amorphous As34Si23Ga11Se32 was studied in ML-HSE06 (remark: a learned potential made the glass), where its predicted band gap excluding tail states equals 2.09 eV.
Within ML-r2SCAN, glassy Te₀.₇₇Ta₀.₂₃Ox (remark: a learned potential made the glass) is found to have a predicted energy gap including band tails of 2.51 eV.
FeAlY₈Li₂Cl₄ (space group P1) was studied in ML-PBEsol, where its bulk modulus equals 46.5 GPa.
IrZrMn₂O₆ (space group P1) was studied in ML-r²SCAN+U, where its hole effective mass m_h* equals 4.4 m0.
Within ML-r2SCAN, glassy P₀.₈₅Y₀.₁₅Ox (remark: a learned potential made the glass) is found to have a static dielectric constant of 5.75.
Within ML-r2SCAN, KSbS2 (space group C2/c) is found to have a static ε_r of 14.6.
Within ML-r²SCAN with HSE06 band edges, N on S's site in Li3BS3 (space group Pnma) (remark: further charges may be stable) is found to have a (0/-) thermodynamic transition level above the valence band edge of 1.70 eV.
Within ML-r2SCAN, Al2ZnOs2WO12 (space group P-1) is found to have an optical dielectric constant calculated with r2SCAN of 7.75.